Surrogate-model predictions

| compound | method | remark | interface separation energy [J/m²] |
|---|---|---|---|
| TaN(11-20) [P-62m] on a Na3OCl(100) substrate | estimated r2SCAN+rVV10 | this method failed a lab check: work of separation | 1.27 |
| TmAu(100) on a Cr2AlC(0001) substrate | estimated r2SCAN+rVV10 | - | 3.51 |